Task: estimate the ML-r²SCAN result for the a-SiO2/Ru3Zr interface (remark: a learned potential made the glass; this method failed a lab check).
Answer: effective work function (EWF) 4.1 eV

Q: What does ML-r²SCAN give for a neutral B vacancy defect (VB) in In4Mg8B (space group Fd-3m) (B-rich)?
A: The defect formation enthalpy ΔH_f is 0.3 eV.

Q: What does ML-r2SCAN+rVV10 give for spinel-type magnesium aluminate (001) covered by strontium(001) (remark: this method failed a lab check)?
A: The separation work is 0.6 J/m2.

Task: estimate the ML-r2SCAN+U result for the (0 1 0) surface of MgNiSnO9P2 (space group P-1).
Answer: ionization potential 7.4 eV

Task: estimate the ML-r2SCAN+rVV10 result for Fm-3m Pt(111) on Pm-3m Cd3SnS(110), fit 2 (remark: this method failed a lab check).
Answer: ideal work of separation (W_sep) 2.3 J/m2

Task: estimate the ML-r2SCAN+rVV10 with HSE06 band edges result for Fm-3m NbN(100) on I-42d CdSnAs2(110) (remark: this method failed a lab check).
Answer: Schottky barrier height for electrons -0.2 eV

Task: estimate the ML-r2SCAN+U result for NiGe2O5 (space group P6_3/mmc).
Answer: predicted band-gap energy 2.3 eV

Task: estimate the ML-DD-RSH-CAM result for Sn on the N site (SnN) in MgSnN2 (magnesium tin nitride) (space group P1) (remark: further charges may be stable).
Answer: (+/0) defect level above the top of the valence band 1.9 eV

Q: What does ML-r²SCAN give for C12H10O4S2 (space group Cc)?
A: The conduction-band effective mass is 4 m0.

Q: What does ML-HSE give for Sn2PdSc2 (space group C2/m)?
A: The predicted band-gap energy is 0.0 eV.

Task: estimate the ML-r2SCAN+U result for V2Mn2HgO8 (space group I4_1/acd) (remark: without LO-TO splitting).
Answer: highest Γ-point phonon frequency 893 cm⁻¹

Task: estimate the ML-r2SCAN+rVV10 result for amorphous niobium-tellurium-selenium (25 at.% Nb, 40 at.% Te and 35 at.% Se) (remark: a learned potential made the glass).
Answer: mass per unit volume 5.2 g cm⁻³